Sc4Al12RePt2 [No. 2]
functional: ML-r²SCAN
−ε′/ε″ (633 nm): 0.04

Cs3Ba6Ga29Au15 [P63/mmc]
functional: ML-r²SCAN
−ε′/ε″ (633 nm): 0.16

ZrMnAl6B2Rh2 [No. 156]
functional: ML-r²SCAN
−ε′/ε″ (633 nm): 0.02

CaIn5Al [No. 123]
functional: ML-r²SCAN
−ε′/ε″ (633 nm): 1.11

SrCaLa2Pd [No. 123]
functional: ML-r²SCAN
−ε′/ε″ (633 nm): 0.49

Pd4Rh4Cu [I4/mmm]
functional: ML-r²SCAN
−ε′/ε″ (633 nm): 0.90

Sc5Co4Ir [No. 123]
functional: ML-r²SCAN
−ε′/ε″ (633 nm): 0.01

Hf2Hg2B3 [No. 166]
functional: ML-r²SCAN
−ε′/ε″ (633 nm): 0.11

Pt5Ga6 [No. 71]
functional: ML-r²SCAN
−ε′/ε″ (633 nm): 0.35

S2Cu2Sb [P4/mmm]
functional: ML-r²SCAN
−ε′/ε″ (633 nm): 0.02

Li2Ru3Nb4O13 [P4mm]
functional: ML-r²SCAN
−ε′/ε″ (633 nm): 0.00

Pt3Zn [No. 10]
functional: ML-r²SCAN
−ε′/ε″ (633 nm): 0.63

Sr3Y21Ag8Pd16 [No. 38]
functional: ML-r²SCAN
−ε′/ε″ (633 nm): 0.44

Sc2Cu2Mg [No. 127]
functional: ML-r²SCAN
−ε′/ε″ (633 nm): 0.44

La5Fe2Zn5 [No. 12]
functional: ML-r²SCAN
−ε′/ε″ (633 nm): 0.34

Ba3Pt2Sn4 [No. 12]
functional: ML-r²SCAN
−ε′/ε″ (633 nm): 0.03

LaAuZn [No. 187]
functional: ML-r²SCAN
−ε′/ε″ (633 nm): 1.08

Co7Pt2B [No. 63]
functional: ML-r²SCAN
−ε′/ε″ (633 nm): 0.38

La3Ni2 [No. 12]
functional: ML-r²SCAN
−ε′/ε″ (633 nm): 0.20

Ti3Zr3InSb2 [No. 189]
functional: ML-r²SCAN
−ε′/ε″ (633 nm): 0.13

Ba5Ga6Fe4P8C12 [No. 164]
functional: ML-r²SCAN
−ε′/ε″ (633 nm): 0.01

YRhGe2 [No. 123]
functional: ML-r²SCAN
−ε′/ε″ (633 nm): 0.05

CeAl [No. 189]
functional: ML-r²SCAN
−ε′/ε″ (633 nm): 0.10

Ti2NbCo3 [No. 65]
functional: ML-r²SCAN
−ε′/ε″ (633 nm): 0.00